Neural-network predictions (not first-principles results).

SnO2 [Pbcn], Ni on Sn's site | ML-DFT-HSE06 (remark: further charges may be stable) | acceptor ionization energy (0/−): 1.70 eV
PSeF [P2_1/m], Ga on the F site (GaF) | ML-DFT-HSE06 (remark: further charges may be stable) | acceptor ionization energy (0/−): 1.74 eV
strontium trisulfide [Aea2], N on the S site (NS) | ML-r²SCAN+rVV10 with HSE06 band edges (remark: further charges may be stable) | acceptor ionization energy (0/−): 1.18 eV
ScInO3 [R-3], Mg on In's site | ML-r²SCAN with HSE06 band edges (remark: further charges may be stable) | acceptor ionization energy (0/−): 0.95 eV
ordered CdSn0.5Si0.5P2 [I-4], N on the Sn site (NSn) | ML-DFT-HSE06 (remark: further charges may be stable) | acceptor ionization energy (0/−): 1.12 eV
monoclinic Ba2BiSbO6, N on the O site (NO) | ML-DD-RSH-CAM (remark: further charges may be stable) | acceptor ionization energy (0/−): 1.05 eV
MgRh2O4 [Fd-3m], O self-interstitial (O_i) | ML-DD-RSH-CAM (remark: further charges may be stable) | acceptor ionization energy (0/−): 2.95 eV
CdBeTe2 [I-42d], Co on the Cd site (CoCd) | ML-r²SCAN+rVV10 with HSE06 band edges (remark: further charges may be stable) | acceptor ionization energy (0/−): 1.55 eV
HfS2 [P-3m1], Ta on Hf's site | ML-r²SCAN+rVV10 with HSE06 band edges (remark: further charges may be stable) | acceptor ionization energy (0/−): 1.73 eV
dicalcium silicide [Pnma], P on the Si site (PSi) | ML-r²SCAN with HSE06 band edges (remark: further charges may be stable) | acceptor ionization energy (0/−): 0.85 eV
InV3O9 [C2/c], Ru on the In site (Ru_In) | ML-r²SCAN with HSE06 band edges (remark: further charges may be stable) | acceptor ionization energy (0/−): 3.63 eV
InGa2Sb3 [Cc], N on the Sb site (NSb) | ML-r²SCAN+rVV10 with HSE06 band edges (remark: further charges may be stable) | acceptor ionization energy (0/−): 0.72 eV
Ag2Zn(H2P2O7)2·2H2O [P-1], vacancy on the Ag sublattice (VAg) | ML-DD-RSH-CAM (remark: further charges may be stable) | acceptor ionization energy (0/−): 2.46 eV
tribarium silicate [I4/mcm], vanadium on the Si site | ML-r²SCAN with HSE06 band edges (remark: further charges may be stable) | acceptor ionization energy (0/−): 3.71 eV
ordered Sr0.5Ca0.5UO4 [P2/m], Ca-on-U antisite defect (CaU) | ML-DD-RSH-CAM (remark: further charges may be stable) | acceptor ionization energy (0/−): 1.91 eV
Si16BC14N [P1], Al on the C site (AlC) | ML-r²SCAN with HSE06 band edges (remark: further charges may be stable) | acceptor ionization energy (0/−): 1.58 eV